Machine-learning estimates, not calculations

Calculations on interstitial Mn atoms in the +3 charge state in AlN [P63mc] (wurtzite) with estimated HSE06 yield a diffusion barrier of 2.26 eV. Calculations on In(i)^+3 in ZrO2 (tetragonal) with estimated HSE06 yield a rate-limiting migration barrier of 2.05 eV. Calculations on the 0 state of Ti in interstitial configuration in ZnSe (zinc-blende) with ML-r2SCAN yield a rate-limiting migration barrier of 1.14 eV. Calculations on O migration by the vacancy mechanism in AlAs [F-43m] (zinc-blende, on As's site, paired with a vacancy of As, charge 0) with ML-predicted r2SCAN yield a long-range migration barrier of 2.62 eV. With ML-predicted r2SCAN, we obtain for In in interstitial configuration, q = +1 in Ga2O3 [C2/m] (β-phase) a migration barrier of 0.84 eV. Calculations on the +5 state of interstitial Ta in rutile TiO2 with surrogate r2SCAN yield a migration barrier of 1.34 eV. With ML-HSE06, we obtain for C migration by the vacancy mechanism in Sc2O3 [Ia-3] (bixbyite, on O's site, paired with a vacancy of O, charge 0) a kinetic barrier to long-range diffusion of 1.98 eV. Calculations on Mn interstitial in the +2 charge state in C [Fd-3m] (diamond-cubic) with surrogate r2SCAN yield a migration enthalpy of 1.97 eV. Calculations on interstitial Te with charge -2 in SnO [P4/nmm] (tetragonal) with ML-estimated HSE06 yield a long-range migration barrier of 0.69 eV. With surrogate r2SCAN, we obtain for Ti in interstitial configuration in the +3 charge state in zinc-blende ZnS a kinetic barrier to long-range diffusion of 1.5 eV. With ML-estimated r2SCAN, we obtain for mobile interstitial Pt, q = 0 in bixbyite In2O3 a migration barrier of 1.45 eV. Calculations on the La_Co–V_Co complex in CoSi2 [Fm-3m] (fluorite-type) with ML-predicted r2SCAN yield a migration energy of 2.85 eV. With surrogate HSE06, we obtain for substitutional Lu on the Si sublattice diffusing with a Si vacancy [-2] in SiC [F-43m] (3C) an activation energy for migration of 4.27 eV. Calculations on interstitially diffusing Hf [+2] in ZrSiO4 [I41/amd] (zircon-type) with estimated r2SCAN yield an energy barrier for diffusion (excluding formation) of 0.51 eV. Calculations on Y_Hf bound to a nearest-neighbour Hf vacancy in the -5 charge state in polar orthorhombic HfO2 with estimated r2SCAN yield a migration barrier of 2.88 eV. Calculations on silicon hopping via vacancies in Ge [Fd-3m] (diamond-cubic, on Ge's site, paired with a vacancy of Ge, charge +1) with ML-predicted HSE06 yield a migration barrier of 1.36 eV. With ML-estimated r2SCAN, we obtain for the +2 state of the Mn interstitial in zinc-blende BAs a kinetic barrier to long-range diffusion of 1.95 eV. Calculations on Zr interstitial [+2] in zinc-blende GaSb with ML-predicted HSE06 yield a migration enthalpy of 1.62 eV. Calculations on H(i) [-1] in InGaAs2 (ordered zinc-blende) with surrogate r2SCAN yield a migration barrier of 0.73 eV. Calculations on Ga_Ag with a neighbouring V_Ag in fcc Ag with estimated r2SCAN yield a rate-limiting migration barrier of 0.57 eV. Calculations on Mo atom at an interstitial site in charge state +3 in BeO (wurtzite) with ML-predicted r2SCAN yield a hopping barrier for long-range diffusion of 2.37 eV. With estimated HSE06, we obtain for diffusing N interstitials, q = -1 in Al2O3 (corundum) a hopping barrier for long-range diffusion of 1.91 eV. Calculations on the Cr interstitial carrying total charge 0 in Si [Fd-3m] (diamond-cubic) with surrogate r2SCAN yield a migration barrier of 0.96 eV. Calculations on the Ge_Mg-V_Mg pair, q = 0 in MgO [Fm-3m] (rock-salt) with ML-predicted r2SCAN yield a hopping barrier for long-range diffusion of 2.63 eV. Calculations on Bi_int with charge +1 in Y2O3 [Ia-3] (bixbyite) with ML-estimated r2SCAN yield an activation energy for migration of 1.14 eV. Calculations on the -1 state of N on interstitial sites in LaAlO3 (rhombohedral) with ML-predicted r2SCAN yield a migration barrier of 1.34 eV. With ML-predicted HSE06, we obtain for mobile interstitial Cd carrying total charge +2 in SiO2 (α-quartz) a diffusion barrier of 0.12 eV. Calculations on mobile interstitial Cr [+1] in wurtzite GaN with estimated HSE06 yield a diffusion barrier of 1.42 eV. With estimated r2SCAN, we obtain for interstitial Sb with charge -1 in Cu2O (cuprite) a migration barrier of 0.67 eV. With ML-predicted r2SCAN, we obtain for Lu interstitial in the +3 charge state in zinc-blende ZnTe a kinetic barrier to long-range diffusion of 1.34 eV. With estimated HSE06, we obtain for the -2 state of Nb_La bound to a nearest-neighbour La vacancy in hexagonal La2O3 a kinetic barrier to long-range diffusion of 2.32 eV. With estimated r2SCAN, we obtain for Pd(i), q = +1 in zinc-blende GaAs a kinetic barrier to long-range diffusion of 0.29 eV.